Machine-learning estimates, not calculations

ML-estimated r2SCAN+rVV10 predicts that a Pt<sub>2</sub>Si(100) [I4/mmm]/AgGaS<sub>2</sub>(101) [I-42d] junction (remark: this method failed a lab check: work of separation) has a work per unit area to separate the interface into two free surfaces of 1.33 J/m². ML-estimated r2SCAN+rVV10 gives a Hf<sub>5</sub>Te<sub>4</sub>(110) [I4/m]/KAuO<sub>2</sub>(011) [Pmmm] junction (remark: this method failed a lab check: work of separation) a work per unit area to separate the interface into two free surfaces of 1.15 J/m². ML-estimated r2SCAN+rVV10 predicts that a BaZrN<sub>2</sub>(001) [P4/nmm]/Cs<sub>2</sub>TeCl<sub>6</sub>(110) [Fm-3m] junction has a work per unit area to separate the interface into two free surfaces of 0.51 J/m². ML-estimated r2SCAN+rVV10 predicts that a Nb<sub>5</sub>Se<sub>4</sub>(100) [I4/m]/PdGa(110) [P2<sub>1</sub>3] junction has a work per unit area to separate the interface into two free surfaces of 1.19 J/m². ML-estimated r2SCAN+rVV10 predicts that the Ca-terminated CaSnO<sub>3</sub>(010) (orthorhombic perovskite structure)–Sr(001) interface (remark: this method failed a lab check: a work of adhesion's change between two substrates) has a reversible work per unit area to separate the interface into two free surfaces of 1.1 J/m². ML-estimated r2SCAN+rVV10 gives R-3m RbDyS2(0001) on P-3m1 MgBe2N2(0001) a work per unit area to separate the interface into two free surfaces of 0.21 J/m². ML-estimated r2SCAN+rVV10 predicts that Pnnm FeSe2(101) on R-3m LaCuO2(01-12) has a work per unit area to separate the interface into two free surfaces of 0.58 J/m². ML-estimated r2SCAN+rVV10 predicts that a cubic CoSi(100)/rhombohedral BaSnF₆(112̄0) stack (remark: this method failed a lab check: work of separation) has a work per unit area to separate the interface into two free surfaces of 0.37 J/m². ML-estimated r2SCAN+rVV10 gives a Pd<sub>16</sub>S<sub>7</sub>(110) [I-43m]/Cr(110) [Im-3m] junction a work per unit area to separate the interface into two free surfaces of 3.93 J/m². ML-estimated r2SCAN+rVV10 gives a Ba<sub>2</sub>ZnO<sub>3</sub>(001) [C2/c]/Ga<sub>2</sub>Te<sub>5</sub>(121) [I4/m] junction a work per unit area to separate the interface into two free surfaces of 1.12 J/m². ML-estimated r2SCAN+rVV10 predicts that a SiO<sub>2</sub>(01-11) [P3<sub>2</sub>21]/RbCl(110) [Fm-3m] junction has a work per unit area to separate the interface into two free surfaces of 0.77 J/m². ML-estimated r2SCAN+rVV10 gives P63/mmc PtSb(10-10) on I-42d CdSnP2(110) (remark: this method failed a lab check: work of separation) a work per unit area to separate the interface into two free surfaces of 1.34 J/m². ML-estimated r2SCAN+rVV10 predicts that the C-terminated Ti<sub>3</sub>AlC(111) (antiperovskite structure)–Cu<sub>3</sub>Au(111) interface (remark: this method has passed no lab check, and failed one on pairs that react) has a reversible work per unit area to separate the interface into two free surfaces of 3.04 J/m². ML-estimated r2SCAN+rVV10 gives a Ni<sub>3</sub>C(11-23) [R-3c]/V<sub>3</sub>Ge(100) [Pm-3n] junction a work per unit area to separate the interface into two free surfaces of 4.33 J/m². ML-estimated r2SCAN+rVV10 gives a ZrSi(010) [Cmcm]/ZrMo<sub>2</sub>(111) [Fd-3m] junction a work per unit area to separate the interface into two free surfaces of 4.41 J/m². ML-estimated r2SCAN+rVV10 gives a TaGe<sub>2</sub>(0001) [P6<sub>2</sub>22]/Ba<sub>2</sub>ZrO<sub>4</sub>(001) [I4/mmm] junction (remark: this method failed a lab check: work of separation) a work per unit area to separate the interface into two free surfaces of 1.25 J/m². ML-estimated r2SCAN+rVV10 gives an Ir(110) [Fm-3m]/ZnF<sub>2</sub>(110) [P4<sub>2</sub>/mnm] junction (remark: this method failed a lab check: work of separation) a work per unit area to separate the interface into two free surfaces of 0.91 J/m². ML-estimated r2SCAN+rVV10 gives the Ta-terminated Ta<sub>2</sub>N(10−11) (ε-Fe2N structure)–CuPd(110) interface (remark: this method has passed no lab check, and failed one on pairs that react) a reversible work per unit area to separate the interface into two free surfaces of 4.47 J/m². ML-estimated r2SCAN+rVV10 predicts that an Ag(100) [Fm-3m]/YSi(111) [Cmcm] junction has a work per unit area to separate the interface into two free surfaces of 1.92 J/m². ML-estimated r2SCAN+rVV10 predicts that a Rb<sub>2</sub>HgO<sub>2</sub>(001) [I4/mmm]/MgGeP<sub>2</sub>(001) [I-42d] junction has a work per unit area to separate the interface into two free surfaces of 0.45 J/m². ML-estimated r2SCAN+rVV10 predicts that Pmmn TaNi3(001) on P63mc GaN(11-20) (remark: this method failed a lab check: work of separation) has a work per unit area to separate the interface into two free surfaces of 2.41 J/m². ML-estimated r2SCAN+rVV10 gives I4/mcm Mo5Si3(100) on Im-3m Ta(100) a work per unit area to separate the interface into two free surfaces of 4.82 J/m². ML-estimated r2SCAN+rVV10 gives a Ta(100) [Im-3m]/MoSe<sub>2</sub>(0001) [P6<sub>3</sub>/mmc] junction (remark: this method failed a lab check: work of separation) a work per unit area to separate the interface into two free surfaces of 1.76 J/m². ML-estimated r2SCAN+rVV10 predicts that Fm-3m LiI(100) on Pm-3m CsBr(110) has a work per unit area to separate the interface into two free surfaces of 0.3 J/m².